# Output of a DFT surrogate for known or invented materials (not simulated directly)

Q: What does ML-r²SCAN+rVV10 give for FrAg₆B₃Se₈ [Cmc2₁]?
A: The formation energy is -0.3 eV atom⁻¹.

Task: estimate the ML-DFT-r2SCAN result for Heusler GdAg₂In.
Answer: formation energy -0.4 eV atom⁻¹

Task: estimate the ML-r²SCAN+rVV10 result for Sr3Hf2W4 [C2/m].
Answer: formation energy 0.2 eV atom⁻¹

Q: What does ML-DFT-r2SCAN give for Mo₈Zn [Amm2]?
A: The formation energy is 0.0 eV atom⁻¹.